Values estimated by a neural network for real and hypothetical materials:

ML-r²SCAN+rVV10 run on P63/mmc K3Bi(0001) on R-3c LaAlO3(11-20) (remark: this method failed a lab check) finished: work of separation = 0.47 J/m2